Estimated by a model fitted to DFT

Q: What does ML-predicted r2SCAN+rVV10 give for a film of chalcopyrite MgGeP$_2$(110) on hexagonal LaSeF(10$\bar{1}$2)?
A: The interface separation energy is 1.02 J/m2.

Task: estimate the ML-predicted r2SCAN+rVV10 result for Pnma Sb2Se3(100) on P42/mnm MnO2(110).
Answer: interface separation energy 0.64 J/m2

Task: estimate the ML-predicted r2SCAN+rVV10 result for a film of hexagonal Dy(10$\bar{1}$0) on delafossite PtCoO$_2$(01$\bar{1}$2).
Answer: interface separation energy 3.95 J/m2

Task: estimate the ML-predicted r2SCAN+rVV10 result for a film of orthorhombic SrSn(111) on trigonal SrMg$_2$Sb$_2$(0001) (remark: this method failed a lab check: work of separation).
Answer: interface separation energy 0.86 J/m2

Task: estimate the ML-predicted r2SCAN+rVV10 result for the interface between Co(0001) and Ni$_2$B(112) (remark: this method has passed no lab check, and failed one on pairs that react).
Answer: work of interfacial separation per unit area 4.08 J/m2

Task: estimate the ML-predicted r2SCAN+rVV10 result for Pt(001) on SiC(11−20) (4H structure) (remark: this method failed its lab check).
Answer: work of interfacial separation per unit area 3.99 J/m2

Q: What does ML-predicted r2SCAN+rVV10 give for a film of rhombohedral Ni$_3$S$_2$(10$\bar{1}$1) on full-Heusler Co$_2$MnAl(110)?
A: The interface separation energy is 2.36 J/m2.

Task: estimate the ML-predicted r2SCAN+rVV10 result for P-6m2 WC(11-20) on Cmm2 V2MoO8(010) (remark: this method failed a lab check: work of separation).
Answer: interface separation energy 2.72 J/m2

Task: estimate the ML-predicted r2SCAN+rVV10 result for Fm-3m Co(111) on Cmcm ZrSi(010).
Answer: interface separation energy 3.84 J/m2

Task: estimate the ML-predicted r2SCAN+rVV10 result for Ir(111) on PdSi(111) (MnP structure) (remark: this method has passed no lab check, and failed one on pairs that react).
Answer: work of interfacial separation per unit area 3.67 J/m2

Task: estimate the ML-predicted r2SCAN+rVV10 result for a film of CaFe2O4-type SrY$_2$O$_4$(100) on cubic Ge(111).
Answer: interface separation energy 1.07 J/m2

Task: estimate the ML-predicted r2SCAN+rVV10 result for a film of hexagonal Ti(10$\bar{1}$0) on orthorhombic Ag$_3$Sn(021).
Answer: interface separation energy 3.3 J/m2